a-SiO2/(Ga,Gd)O_x/a-HfO2 (Ga:Gd = 75:25 in the interlayer) by ML-r²SCAN (remark: a learned potential made the glass; this method failed a lab check; the HfO2 is largely crystalline) -> change in threshold voltage -0.056 V
a-SiO2/(Tl,Ba)O_x/a-HfO2 (Tl:Ba = 75:25 in the interlayer) by ML-r²SCAN (remark: a learned potential made the glass; this method failed a lab check; the HfO2 is largely crystalline) -> change in threshold voltage -1.244 V
a-SiO2/(Sn,Pr)O_x/a-HfO2 (Sn:Pr = 75:25 in the interlayer) by ML-r²SCAN (remark: a learned potential made the glass; this method failed a lab check; the HfO2 is largely crystalline) -> change in threshold voltage -0.182 V
amorphous SiO2/HfO2 with an oxide layer of Ag, at 10.9×10¹⁴ cations/cm² by ML-r²SCAN (remark: a learned potential made the glass; this method failed a lab check; the HfO2 is largely crystalline) -> change in threshold voltage -0.945 V
a-SiO2/(La,Bi)O_x/a-HfO2 (La:Bi = 75:25 in the interlayer) by ML-r²SCAN (remark: a learned potential made the glass; this method failed a lab check; the HfO2 is largely crystalline) -> change in threshold voltage -0.710 V
a-SiO2/(P,Tl)O_x/a-HfO2 (P:Tl = 75:25 in the interlayer) by ML-r²SCAN (remark: a learned potential made the glass; this method failed a lab check; the HfO2 is largely crystalline) -> change in threshold voltage -0.810 V
a-SiO2/(Pb,Ti)O_x/a-HfO2 (Pb:Ti = 75:25 in the interlayer) by ML-r²SCAN (remark: a learned potential made the glass; this method failed a lab check; the HfO2 is largely crystalline) -> change in threshold voltage -0.736 V
a-SiO2/(Mo,W)O_x/a-HfO2 (Mo:W = 75:25 in the interlayer) by ML-r²SCAN (remark: a learned potential made the glass; this method failed a lab check; the HfO2 is largely crystalline) -> change in threshold voltage -0.223 V
amorphous SiO2/HfO2 stack with a layer of boron oxide at a cation areal density of 10.9×10¹⁴ cm⁻² by ML-r²SCAN (remark: a learned potential made the glass; this method failed a lab check; the HfO2 is largely crystalline) -> change in threshold voltage -0.140 V
a-SiO2/(Zr,La)O_x/a-HfO2 (Zr:La = 75:25 in the interlayer) by ML-r²SCAN (remark: a learned potential made the glass; this method failed a lab check; the HfO2 is largely crystalline) -> change in threshold voltage -0.257 V
a-SiO2/(Sc,Ge)O_x/a-HfO2 (Sc:Ge = 75:25 in the interlayer) by ML-r²SCAN (remark: a learned potential made the glass; this method failed a lab check; the HfO2 is largely crystalline) -> change in threshold voltage -0.119 V
amorphous SiO2/HfO2 with an oxide layer of 50% Sm and 50% V by ML-r²SCAN (remark: a learned potential made the glass; this method failed a lab check; the HfO2 is largely crystalline) -> change in threshold voltage -0.288 V
a-SiO2/(Cs,Ti)O_x/a-HfO2 (Cs:Ti = 75:25 in the interlayer) by ML-r²SCAN (remark: a learned potential made the glass; this method failed a lab check; the HfO2 is largely crystalline) -> change in threshold voltage -1.722 V
amorphous SiO2/HfO2 with an oxide layer of 50% Ba and 50% Mo by ML-r²SCAN (remark: a learned potential made the glass; this method failed a lab check; the HfO2 is largely crystalline) -> change in threshold voltage -0.851 V
a-SiO2/(Ca,Lu)O_x/a-HfO2 (Ca:Lu = 75:25 in the interlayer) by ML-r²SCAN (remark: a learned potential made the glass; this method failed a lab check; the HfO2 is largely crystalline) -> change in threshold voltage -0.737 V
a-SiO2/(Ba,Gd)O_x/a-HfO2 (Ba:Gd = 75:25 in the interlayer) by ML-r²SCAN (remark: a learned potential made the glass; this method failed a lab check; the HfO2 is largely crystalline) -> change in threshold voltage -1.159 V
a-SiO2/(Dy,Gd)O_x/a-HfO2 (Dy:Gd = 50:50 in the interlayer) by ML-r²SCAN (remark: a learned potential made the glass; this method failed a lab check; the HfO2 is largely crystalline) -> change in threshold voltage -0.416 V
amorphous SiO2/HfO2 with an oxide layer of 75% V and 25% Eu by ML-r²SCAN (remark: a learned potential made the glass; this method failed a lab check; the HfO2 is largely crystalline) -> change in threshold voltage -0.255 V
a-SiO2/(Pr,B)O_x/a-HfO2 (Pr:B = 75:25 in the interlayer) by ML-r²SCAN (remark: a learned potential made the glass; this method failed a lab check; the HfO2 is largely crystalline) -> change in threshold voltage -0.509 V
amorphous SiO2/HfO2 interface with 3.6×10¹⁴ cations per cm² (50% Ba, 50% Li) added as an oxide layer by ML-r²SCAN (remark: a learned potential made the glass; this method failed a lab check; the HfO2 is largely crystalline) -> change in threshold voltage -1.199 V
a-SiO2/(Ca,B)O_x/a-HfO2 (Ca:B = 75:25 in the interlayer) by ML-r²SCAN (remark: a learned potential made the glass; this method failed a lab check; the HfO2 is largely crystalline) -> change in threshold voltage -0.719 V
a-SiO2/(Be,Nd)O_x/a-HfO2 (Be:Nd = 75:25 in the interlayer) by ML-r²SCAN (remark: a learned potential made the glass; this method failed a lab check; the HfO2 is largely crystalline) -> change in threshold voltage -0.143 V
a-SiO2/(P,Ti)O_x/a-HfO2 (P:Ti = 75:25 in the interlayer) by ML-r²SCAN (remark: a learned potential made the glass; this method failed a lab check; the HfO2 is largely crystalline) -> change in threshold voltage -0.424 V
a-SiO2/(Ba,Ti)O_x/a-HfO2 (Ba:Ti = 50:50 in the interlayer) by ML-r²SCAN (remark: a learned potential made the glass; this method failed a lab check; the HfO2 is largely crystalline) -> change in threshold voltage -0.776 V